| crystal | space group | functional | states at Fermi level [per eV per atom] |
|---|---|---|---|
| Pd4MnV5 | P4/mmm | ML-DFT-r2SCAN | 0.86 |